Estimated by a model fitted to DFT

{"formula": "Al3Sc(111) on Zr-ended SrZrO3(010) (orthorhombic perovskite structure)", "xc": "estimated r²SCAN+rVV10", "remark": "this method failed a lab check: a work of adhesion's change between two substrates", "work of separation [J/m2]": 1.37}